| Compound | Symmetry | Functional | Elastic anisotropy (universal index) |
|---|---|---|---|
| Y4Ga13CoPt | P-1 | ML-r2SCAN | 0.241 |
| ThBi2FeO6 | R3 | ML-r2SCAN+U | 4.6 |
| InSnSbO | I4/mmm | ML-r2SCAN+rVV10 | 4.0 |
| La2Ni3IrSn4 | P-4m2 | ML-r2SCAN | 0.51 |
| SrRhMg2 | Cmcm | ML-r2SCAN | 0.50 |
| Zr2NpTl3Sn3Br18 | P2_1 | ML-r2SCAN+U+rVV10 | 0.85 |
| BaPd3O6 | Cmmm | ML-r2SCAN | 0.78 |
| Y2NiSb | Amm2 | ML-r2SCAN | 0.34 |
| Na9Ta3V12N4 | Ama2 | ML-r2SCAN | 1.77 |
| NiRh4Zn5 | P4/mmm | ML-r2SCAN | 0.95 |
| CrPt5Zn4 | P4/mmm | ML-r2SCAN | 0.74 |
| PdAg2Zn3 | Cmmm | ML-r2SCAN | 7.4 |
| HfPtCu | Cmcm | ML-r2SCAN | 0.36 |
| ZnBiSb | C2/m | ML-r2SCAN | 3.4 |
| S10H10Cl8Te2Sn | P-1 | ML-r2SCAN+rVV10 | 1.47 |
| Ta2Cr4Si5 | Ibam | ML-r2SCAN | 0.082 |
| TaV4Ge3Pd7 | Fmm2 | ML-r2SCAN | 0.99 |
| CuPdO3 | R-3m | ML-r2SCAN | 1.25 |
| LaAgGa2 | Cmcm | ML-r2SCAN | 0.38 |
| Cr3Ru3Ir2 | Pmmm | ML-r2SCAN | 0.80 |
| KGd2Ag3Bi2S8 | C2/m | ML-r2SCAN | 0.71 |
| Ti2CrCo5B2 | P4/mbm | ML-r2SCAN | 0.198 |
| Li3Mn3Sn2 | P-3m1 | ML-r2SCAN | 1.66 |
| YCuSb | R3m | ML-r2SCAN | 0.49 |